These calculated values have been blurred a little, so none is exact.

Approximate HSE06 | the Mg–C complex (Mg$_{Al}$–C$_{N}$) in wurtzite aluminum nitride (P6$_3$mc) | pairing energy for neutral pair from neutral constituents (energy released on pairing) | 1.2 eV
Note that the approximate HSE06 pairing energy for neutral pair from neutral constituents (energy released on pairing) for the S–Cd complex (S$_{P}$–Cd$_{In}$) in zinc blende indium phosphide is about 1.7 eV.
If you need the pairing energy for neutral pair from neutral constituents (energy released on pairing) for the H–N complex (H$_{i}$–N$_{Se}$) in cubic zinc selenide, approximate HSE06 gives 4.09 eV.
The pairing energy for neutral pair from neutral constituents (energy released on pairing) for the vacancy–As complex (V$_{Ga}$–As$_{Ga}$) in zinc blende gallium arsenide (remark: As_Ga–v_Ga can rearrange into a lower defect; v_Ga can rearrange into a lower defect), according to approximate HSE06, is about 2.6 eV.
Note on the Li–P complex (Li$_{i}$–P$_{N}$) in wurtzite gallium nitride: pairing energy for neutral pair from neutral constituents (energy released on pairing) with approximate HSE06 is about 0.55 eV.
Our approximate HSE06 estimate of the pairing energy for neutral pair from neutral constituents (energy released on pairing) for the H–Ga complex (H$_{i}$–Ga$_{Si}$) in diamond cubic silicon is about 1.55 eV.
Entry for B on Si's site next to a vacancy of O in Si2N2O (Cmc21): approximate HSE06 pairing energy for neutral pair from neutral constituents (energy released on pairing) = 2.8 eV.
Going by approximate HSE06, the pairing energy for neutral pair from neutral constituents (energy released on pairing) for the F–Cd complex (F$_{i}$–Cd$_{Ga}$) in hexagonal gallium nitride (remark: Cd_Ga–F_i can rearrange into a lower defect; F_i can rearrange into a lower defect) should be about 0.75 eV.
Estimated pairing energy for neutral pair from neutral constituents (energy released on pairing) for a vacancy of Al next to interstitial H in α-Al2O3 (R-3c) (remark: v_Al can rearrange into a lower defect) (approximate HSE06): 6.77 eV.
We report the approximate HSE06 pairing energy for neutral pair from neutral constituents (energy released on pairing) for the vacancy–N complex (V$_{As}$–N$_{As}$) in zinc blende gallium arsenide (F$\bar{4}$3m) (remark: N_As–v_As can rearrange into a lower defect; v_As can rearrange into a lower defect) as 0.2 eV.
At the approximate HSE06 level, the pairing energy for neutral pair from neutral constituents (energy released on pairing) for the vacancy–N complex (V$_{O}$–N$_{O}$) in cubic yttrium oxide is 2.8 eV.
We consider the Si–F complex (Si$_{Ga}$–F$_{O}$) in IGZO (InGaZnO$_4$) (P2/m, an ordered alloy), for which the approximate HSE06 pairing energy for neutral pair from neutral constituents (energy released on pairing) is -0.95 eV.
What does approximate HSE06 give for the pairing energy for neutral pair from neutral constituents (energy released on pairing) of the vacancy–Sr complex (V$_{O}$–Sr$_{Zr}$) in monoclinic zirconia (remark: the host may rearrange around Sr_Zr(0))? 7.44 eV.
In approximate HSE06, the pairing energy for neutral pair from neutral constituents (energy released on pairing) associated with the Si–C complex (Si$_{Ga}$–C$_{Ga}$) in wurtzite gallium nitride (P6$_3$mc) is 0.76 eV.
The approximate HSE06 value of the pairing energy for neutral pair from neutral constituents (energy released on pairing) for the Cl–Sn complex (Cl$_{i}$–Sn$_{Si}$) in diamond cubic silicon (Fd$\bar{3}$m) is about -0.33 eV.
